Machine-learning estimates, not calculations

With estimated HSE06, we obtain for an interstitial F atom directly beside Mg at a site normally held by Si in 4H-SiC (P63mc) (remark: shallow levels aren't counted) a 0/-1 level, VBM-referenced of 1 eV. Calculations on As on Hf's site next to N on O's site in o-HfO2 (Pca21) with surrogate HSE06 yield a fixed-charge binding energy for As_Hf(+1) + N_O(+1) → As_Hf–N_O(+2) of 1.07 eV. With estimated HSE06, we obtain for Si in place of one Zr atom next to an extra, interstitial Cl atom in monoclinic ZrO2 (P21/c) (remark: shallow levels aren't counted) a distance of the +1/0 level below the conduction band of 2.86 eV. Calculations on one Hf atom in place of a host B atom and a single Ge atom replacing B on neighbouring sites in cubic BAs with ML-estimated HSE06 yield a pair binding energy at total charge 0 of -0.31 eV. Calculations on interstitially diffusing Ru with charge +1 in ZnO (P63mc) (wurtzite) with estimated r2SCAN yield a migration barrier of 0.85 eV. Calculations on Ta atom at an interstitial site in charge state +1 in GaN (P63mc) (wurtzite) with ML-r2SCAN yield a hopping barrier for long-range diffusion of 1.33 eV. Calculations on substitutional Br on the S site as a nearest neighbour of the Mg-on-Zn substitution in zinc-blende ZnS (F-43m) with ML-estimated HSE06 (remark: shallow levels aren't counted) yield a transition level above valence band (+1/-1) of 3.05 eV. With ML-predicted HSE06, we obtain for the Cd monovacancy directly beside substitutional Ta on the Cd site in zinc-blende CdTe an energy lowering upon pairing, Ta_Cd(+1) + v_Cd(0) → Ta_Cd–v_Cd(+1) of 0.18 eV.